According to ML-r2SCAN+rVV10, monolayer GaS contacted by TaSe2 has a unrelaxed work of separation of 0.25 J/m².

According to ML-r2SCAN+rVV10, monolayer MoS2 contacted by In(101) has a unrelaxed work of separation of 0.46 J/m².

At the ML-r2SCAN+rVV10 level, monolayer GeS contacted by Pt(110) shows a unrelaxed work of separation of 3.66 J/m².

According to ML-r2SCAN+rVV10, monolayer InSe contacted by Ag(111) has a unrelaxed work of separation of 0.59 J/m².

At the ML-r2SCAN+rVV10 level, monolayer MoSSe (Se side down) on VTe2 shows a unrelaxed work of separation of 0.30 J/m².

According to ML-r2SCAN+rVV10, monolayer GeS contacted by NiSi2(110) has a unrelaxed work of separation of 0.62 J/m².

At the ML-r2SCAN+rVV10 level, monolayer phosphorene contacted by PtTe2 shows a unrelaxed work of separation of 0.33 J/m².

According to ML-r2SCAN+rVV10, monolayer SnS2 contacted by TaS2 has a unrelaxed work of separation of 0.24 J/m².

According to ML-r2SCAN+rVV10, monolayer ZrS3 on Nb2CS2 has a unrelaxed work of separation of 0.29 J/m².

According to ML-r2SCAN+rVV10, monolayer TiS3 contacted by Pd(111) has a unrelaxed work of separation of 1.71 J/m².

At the ML-r2SCAN+rVV10 level, monolayer HfSe2 contacted by Ta2Se shows a unrelaxed work of separation of 0.38 J/m².

According to ML-r2SCAN+rVV10, monolayer h-BN contacted by TaC(100) has a unrelaxed work of separation of 0.42 J/m².

According to ML-r2SCAN+rVV10, monolayer antimonene on Re(0001) has a unrelaxed work of separation of 1.57 J/m².

At the ML-r2SCAN+rVV10 level, monolayer HfSe2 on TiC(100) shows a unrelaxed work of separation of 0.48 J/m².

At the ML-r2SCAN+rVV10 level, monolayer BiOBr contacted by NiSi2(111) shows a unrelaxed work of separation of 0.27 J/m².

At the ML-r2SCAN+rVV10 level, monolayer HfSe2 contacted by Ni(111) shows a unrelaxed work of separation of 1.13 J/m².

At the ML-r2SCAN+rVV10 level, monolayer ZrNCl contacted by In(001) shows a unrelaxed work of separation of 0.29 J/m².

According to ML-r2SCAN+rVV10, monolayer BiOI contacted by VTe2 has a unrelaxed work of separation of 0.23 J/m².

According to ML-r2SCAN+rVV10, monolayer MoS2 on Pd(111) has a unrelaxed work of separation of 1.46 J/m².

At the ML-r2SCAN+rVV10 level, monolayer arsenene contacted by Re(0001) shows a unrelaxed work of separation of 1.74 J/m².

At the ML-r2SCAN+rVV10 level, monolayer SnO contacted by Rh(110) shows a unrelaxed work of separation of 2.83 J/m².

According to ML-r2SCAN+rVV10, monolayer HfS2 on Sb(0001) has a unrelaxed work of separation of 0.25 J/m².

According to ML-r2SCAN+rVV10, monolayer TiS3 contacted by graphite has a unrelaxed work of separation of 0.33 J/m².